Surrogate-model predictions

α-Al2O3, nearest-neighbor pair of a Na_i interstitial and an extra, interstitial hydrogen atom by ML-HSE06 → binding energy (positive if they attract) (H_i(-1) + Na_i(+1) → H_i–Na_i(0)) 0.96 eV